Rough figures, taken from calculations and perturbed at random.

Method: approximate r2SCAN+rVV10 with HSE06 band edges; property: valence band offset of MoSe2 with respect to MoO3; structure: molybdenum trioxide/molybdenum diselenide bilayer (remark: unreliable, as it has next to no gap; this method failed a lab check: barrier for holes); value: 3.03 eV.
Question: For the Cl-Be pair (ClC–BeSi) in 4H-SiC (P6_3mc), what is the association energy for (Be_Si–Cl_C)^0 formed from Be_Si^2- + Cl_C^2+ (energy released on pairing) in approximate hybrid DFT (HSE06)? Answer: 3.8 eV.
For the Ca3BN3(110)/hafnium disulfide (0001) heterointerface, approximate r2SCAN+rVV10 with HSE06 band edges gives the valence band offset of Ca3BN3 with respect to HfS2 as about 1.06 eV.
We consider C migration by the interstitial mechanism in InP (F-43m, zinc-blende, charge 0, unpaired electrons: 2) (remark: If the spin changes on the way, to 0 unpaired electrons, the barrier in r2SCAN could be as low as 1.05 eV; If the spin changes on the way, to 0 unpaired electrons, the barrier in HSE06 could be as low as 1.12 eV), for which the approximate DFT (r2SCAN) E_m (3D) is about 1.27 eV.
Within the approximate DFT (r2SCAN) approximation, the dopant energy on the Si lattice site in the second Si0.75Ge0.25 atomic layer from the interface, relative to the primary interface site for substitutional Te on Ge or Si sites at the Si0.75Ge0.25/Si(001) interface (2D concentration of 1.69×10¹⁴ atoms per cm²) (remark: the alloy is an ordered stand-in) takes the value 0.03 eV.
For reference, the approximate hybrid DFT (HSE06) ε(−/2−) − E_v for the Zn-Li pair (ZnGa–LiGa) in wurtzite GaN is about 1.5 eV.
With approximate hybrid DFT (HSE06), the association energy for neutral pair from neutral constituents (energy released on pairing) for Hf on Si's site next to interstitial O in α-quartz SiO2 (P3221) is about 0.71 eV.
For Cu migration by the vacancy mechanism in Au (Fm-3m, fcc, on Au's site, paired with a vacancy of Au), the E_m (3D) expected from approximate DFT (r2SCAN) is about 0.6 eV.
Going by approximate hybrid DFT (HSE06), the association energy for neutral pair from neutral constituents (energy released on pairing) for the S-F pair (SO–FO) in β-Ga2O3 (C2/m) should be 0.16 eV.
The association energy for (F_O–N_O)^2- formed from F_O^- + N_O^- (energy released on pairing) that approximate PBE0 assigns to the N-F pair (NO–FO) in theta-Al2O3 is about 0.49 eV.
Estimated association energy for (Mg_Si–Na_i)^+ formed from Mg_Si^0 + Na_i^+ (energy released on pairing) for Mg on Si's site next to interstitial Na in alpha-quartz SiO2 (P3221) (remark: the host may rearrange around Mg_Si–Na_i(+1); the host may rearrange around Mg_Si(0)) (approximate hybrid DFT (HSE06)): about 1.43 eV.
Approximate DFT (r2SCAN) | Ru_i diffusion in MoS2 (P6_3/mmc, bulk 2H, q = 0) (remark: At the highest saddle the closed shell isn't the lowest electronic state; If the spin changes on the way, to 2 unpaired electrons, the barrier in r2SCAN could be as low as 0.87 eV; If the spin changes on the way, to 2 unpaired electrons, the barrier in HSE06 could be as low as 0.78 eV) | (0 0 1) in-plane migration barrier | about 1.73 eV
For the association energy for neutral pair from neutral constituents (energy released on pairing) for the Na-B pair (Na_i–B_Si) in α-quartz SiO2, the approximate hybrid DFT (HSE06) value is about 6.5 eV.
For 1L α-In2Se3 (octahedral indium down) contacted by palladium(111) (remark: the sheet didn't stay whole), the approximate r2SCAN+rVV10 work of separation without relaxation is 1.5 J/m2.
The association energy for neutral pair from neutral constituents (energy released on pairing) that approximate hybrid DFT (HSE06) assigns to the H-Sn pair (H_i–Sn_Ga) in zinc-blende GaAs (F-43m) is 1.95 eV.
For the ε(+/0) − E_v for the S-Mn pair (SN–MnGa) in hexagonal GaN, the approximate hybrid DFT (HSE06) value is 1.06 eV.
The approximate hybrid DFT (HSE06) functional places the association energy for neutral pair from neutral constituents (energy released on pairing) for the P-Nb pair (PSe–NbW) in 2H-WSe2 at about -0.13 eV.
